crystal, space group, system, method, remark, result
SrSn2AlSi, P41212, -, ML-r2SCAN, -, imaginary part of the dielectric constant due to interband transitions at 2 eV 24.7
GdZr2Ta2Nb4Rh12, I4/mmm, -, ML-r2SCAN, -, imaginary part of the dielectric constant due to interband transitions at 3 eV 21.9
Pm₂AsTe₆, Pc, "neutral missing arsenic atom, As-rich growth conditions", ML-r2SCAN, -, unrelaxed E_form 1.22 eV
NiClF, P4/nmm, -, ML-r²SCAN+rVV10 and r²SCAN, -, integrated IR intensity (strongest peak) 308 km/mol
WVSe₄, P6̄m2, -, ML-r²SCAN+rVV10, -, 11 component of the elastic stiffness tensor in Voigt notation 173 GPa
RbNa2CrBr6, R-3, -, ML-r²SCAN+U+rVV10, -, electron effective mass in the ab plane 7.3 mₑ
SnF₄(001) [I4/mmm] on Ga₂O₃(100) [C2/m], -, -, ML-r²SCAN+rVV10, -, shortest nearest-neighbor distance across the interface 2.30 Å
BiH₃₄C₂₈ClO₁₁, C2/m, -, ML-r²SCAN + spin-orbit coupling, -, r2SCAN+SOC band gap 3.26 eV
IrNiCl₆, C2, -, ML-r2SCAN, -, asymptotic Curie temperature 111 K
a-Fe₄₀Co₃₇B₂₃, -, -, ML-r2SCAN, a learned potential made the glass, average CN 12.2
CdGdPO, R3̄m, -, ML-r2SCAN, -, vibrational Helmholtz free energy at 600 K -135 meV per atom
NiGeO₂, P1, -, ML-r²SCAN+U, -, Debye temperature from the mean lattice vibrational frequency 632 K
"Ge/Si₁₋ₓGeₓ (x = 0.875), strained to Si₀.₅Ge₀.₅ (001)", -, -, ML-HSE06 + spin-orbit coupling, -, predicted bandgap of Ge 0.67 eV
Pbcn FeAl3Si2(110) on Fm-3m ScSb(100), -, -, ML-r²SCAN+rVV10, -, Φ(FeAl₃Si₂) − Φ(ScSb) 0.15 eV
Sn3HfZn4, I4/mmm, -, ML-r2SCAN, -, volume per atom 20.2 Å^3/atom
VK₃OS₃, P321, -, ML-r²SCAN + spin-orbit coupling, -, r2SCAN+SOC band gap 2.12 eV